Q: What does ML-r2SCAN give for the (100) facet of Ga$_2$Ra$_2$SiO$_7$ in No. 4 (from the bulk band edges)?
A: The ionization energy is 3.74 eV.

Task: estimate the ML-HSE06 result for the (100) surface of La(CN2)F in Cmcm (from the bulk band edges).
Answer: ionization energy 5.69 eV

Task: estimate the ML-HSE06 result for the (01$\bar{1}$5) facet of Mg$_2$P$_3$I in No. 166 (from the bulk band edges).
Answer: ionization energy 5.59 eV

Q: What does ML-r2SCAN+rVV10 give for the (120) surface of BaO in Pmn21 (from the bulk band edges)?
A: The ionization energy is 2.91 eV.

Task: estimate the ML-r2SCAN result for tetragonal Na₅CoO₂S(211) in P4/mmm (from the bulk band edges).
Answer: ionization energy 2.65 eV

Q: What does ML-r2SCAN give for the (10$\bar{1}$4) facet of Ca$_2$NH in No. 166 (from the bulk band edges)?
A: The ionization energy is 3.33 eV.

Task: estimate the ML-r2SCAN+rVV10 result for the (10$\bar{1}$) facet of CrRbP$_2$Se$_4$S$_3$ in No. 5 (from the bulk band edges).
Answer: ionization energy 5.82 eV

Q: What does ML-HSE06 give for the (100) surface of BeCr2O4 in Fd-3m (from the bulk band edges)?
A: The ionization energy is 6.95 eV.